Machine-learning estimates, not calculations

P63/mmc Ti3Al(10-10) on R-3m RbNdSe2(10-14) | ML-r2SCAN+rVV10 (remark: this method failed a lab check: work of separation) | work of separation 1.55 J/m²
tetragonal Na2HgO2(001) with a hexagonal Tm(0001) overlayer | ML-r2SCAN+rVV10 (remark: this method failed a lab check: work of separation) | work of separation 2.66 J/m²
rhombohedral AlF3(01-12) with a triclinic Ca2V2O7(101) overlayer | ML-r2SCAN+rVV10 | work of separation 0.94 J/m²
cubic SrF2(110) with a rhombohedral KTbS2(10-14) overlayer | ML-r2SCAN+rVV10 | work of separation 0.71 J/m²
tetragonal CaMoO4(101) with an orthorhombic Pd7Se4(110) overlayer | ML-r2SCAN+rVV10 (remark: this method failed a lab check: work of separation) | work of separation 0.78 J/m²
trigonal SrSb2O6(11-20) with a cubic LuRh2(111) overlayer | ML-r2SCAN+rVV10 (remark: this method failed a lab check: work of separation) | work of separation 3.96 J/m²
monoclinic MgV2O6(001) with a cubic Ni(111) overlayer | ML-r2SCAN+rVV10 (remark: this method failed a lab check: work of separation) | work of separation 1.33 J/m²
Ca(001) on NbN(110) (rock salt structure) | ML-r2SCAN+rVV10 (remark: this method has passed no lab check, and failed one on pairs that react) | work of separation 2.77 J/m²
hexagonal ZrTe(11-20) with a cubic Ir(100) overlayer | ML-r2SCAN+rVV10 | work of separation 3.66 J/m²
cubic TaN(100) with a cubic La(110) overlayer | ML-r2SCAN+rVV10 | work of separation 2.35 J/m²
tetragonal Bi2O2Se(103) with a monoclinic Nb2Se3(10-1) overlayer | ML-r2SCAN+rVV10 (remark: this method failed a lab check: work of separation) | work of separation 0.54 J/m²
Al3Sc(111)/B-terminated TaB2(0001) (aluminium diboride structure) interface | ML-r2SCAN+rVV10 (remark: this method has passed no lab check, and failed one on pairs that react) | work of separation 2.82 J/m²
cubic Rh(110) with an orthorhombic YSi(001) overlayer | ML-r2SCAN+rVV10 | work of separation 4.12 J/m²
RuAl(110)/Pd2Si(11−21) (Fe2P structure) interface | ML-r2SCAN+rVV10 (remark: this method has passed no lab check, and failed one on pairs that react) | work of separation 3.61 J/m²
Fm-3m Co2MnGe(100) on Fm-3m Ni(111) | ML-r2SCAN+rVV10 | work of separation 4.45 J/m²
cubic Nb3Au(100) with an orthorhombic Ni2Ge(001) overlayer | ML-r2SCAN+rVV10 | work of separation 4.39 J/m²
P6/mmm NdGa2(10-12) on P4mm BaTiO3(110) | ML-r2SCAN+rVV10 (remark: this method failed a lab check: work of separation) | work of separation 1.81 J/m²
Pm-3m Ti3AlN(111) on P4/mmm TiAlN2(001) [rock salt (100)] | ML-r2SCAN+rVV10 | work of separation 2.97 J/m²
hexagonal Ti(0001) with a hexagonal MoC(11-20) overlayer | ML-r2SCAN+rVV10 | work of separation 6.06 J/m²
hexagonal WSe2(0001) with a trigonal TiSe2(0001) overlayer | ML-r2SCAN+rVV10 (remark: this method failed a lab check: work of separation) | work of separation 0.34 J/m²
tetragonal V8N(110) with a cubic Na(110) overlayer | ML-r2SCAN+rVV10 | work of separation 1.29 J/m²
trigonal Pd3P2S8(0001) with a cubic NiAl(111) overlayer | ML-r2SCAN+rVV10 (remark: this method failed a lab check: work of separation) | work of separation 0.85 J/m²
trigonal PbSb2O6(11-20) with a hexagonal Ti2InN(0001) overlayer | ML-r2SCAN+rVV10 (remark: this method failed a lab check: work of separation) | work of separation 5.02 J/m²
rhombohedral BiFeO3(11-20) with an orthorhombic Na2S5(110) overlayer | ML-r2SCAN+rVV10 | work of separation 0.66 J/m²
I4/mmm NbGa3(112) on Fdd2 Sr3P4(010) | ML-r2SCAN+rVV10 (remark: this method failed a lab check: work of separation) | work of separation 1.24 J/m²
tetragonal CaCrO4(110) with a hexagonal WB2(10-12) overlayer | ML-r2SCAN+rVV10 (remark: this method failed a lab check: work of separation) | work of separation 1.46 J/m²
cubic Co2MnSi(111) with a tetragonal HfH2(112) overlayer | ML-r2SCAN+rVV10 | work of separation 3.5 J/m²
orthorhombic LaGaO3(001) with a cubic BP(110) overlayer | ML-r2SCAN+rVV10 | work of separation 1.66 J/m²
I4/mcm Ta5Si3(211) on P21/m PbTi3O7(001) | ML-r2SCAN+rVV10 (remark: this method failed a lab check: work of separation) | work of separation 2.09 J/m²
cubic ScPtSb(100) with a cubic Pd13Te3(100) overlayer | ML-r2SCAN+rVV10 (remark: this method failed a lab check: work of separation) | work of separation 2.65 J/m²
Pm-3m CsPbBr3(100) on R3m GeTe(11-20) | ML-r2SCAN+rVV10 | work of separation 0.36 J/m²
tetragonal TaP(103) with a cubic SrPd2(100) overlayer | ML-r2SCAN+rVV10 | work of separation 2.43 J/m²